Provenance: each value below was estimated by a machine-learned model emulating the named method, and none was calculated or measured. Some random noise has been added.

For the separation energy per unit area (after relaxation, impurity kept on the side that minimizes the energy) of TiN(001) on Mo2C(111) (ζ-Fe2N structure) with 10.2 C atoms per square nanometre trapped beneath the film (remark: not checked against measurements), ML-estimated r2SCAN yields 0.49 J/m2.
ML-estimated HSE06 association energy (energy released on pairing, with all species neutral) for a complex of an extra Pt atom between lattice sites and the H interstitial at nearest-neighbour separation in GeO2 (P3121): 2.5 eV.
Within ML-estimated HSE06, the complex binding energy (sum of the two neutral formation energies minus that of the neutral pair) for the Ca_Zn substitutional defect next to the Cr_i defect in wurtzite ZnO comes to 0.36 eV.
Density functional theory with ML-estimated HSE06 puts the neutral binding energy (referenced to the two isolated neutral defects, positive if pairing is favoured) for one W atom in place of a host Ge atom immediately neighbouring Al at an interstitial site in Ge (Fd-3m) at 1.8 eV.
[ML-estimated r2SCAN] The interfacial work of separation for the Co(0001)/In2O3(11-20) (corundum structure) interface after the addition of 8.7 atoms of S per square nanometre (remark: not checked against measurements) is about 0.1 J/m2.
ML-estimated HSE06 predicts the association energy (energy released on pairing, with all species neutral) for the nearest-neighbour configuration of C occupying one P site and a single W atom replacing In in InP to be about 0.96 eV.
The short answer is that the ML-estimated r2SCAN interfacial dopant segregation energy for Na at an interstitial site at the interface that Si(001) forms with Sb (remark: an idealized interface) is -2.4 eV.
If you need the interstitial binding energy (relative to the existing neutral cluster and a distant neutral interstitial, positive if bound) for silicon containing an interstitial Ti atom attached to a vacancy with three Sb on neighbouring lattice sites, ML-estimated HSE06 gives 1.79 eV.
In ML-estimated HSE06, the defect-pair binding energy (all species neutral, positive for attraction) associated with the first-neighbour pair formed by one Fe atom in place of a host Si atom and Fe occupying one Ge site in SiGe, ordered as zinc blende (the real alloy is random) is 0.6 eV.
The ML-estimated HSE06 number for the defect-defect binding energy of a pair of adjacent defects in Ge comprising interstitial Zr and Te on a host lattice site (remark: all defects neutral) is 0.9 eV.
In ML-estimated r2SCAN, the interface segregation energy (referenced to the dopant inside the semiconductor, negative if the best interface site attracts it) associated with an interface between TaNi2Ga and Ge(001) containing an extra Au atom between lattice sites (remark: an idealized interface) is -1.9 eV.
Result for the nearest-neighbour pair of Sn on the Si sublattice and a substitutional Cr atom in silicon, ML-estimated HSE06 level, binding energy (neutral pair relative to its separate neutral parts, positive if bound): about 0.9 eV.
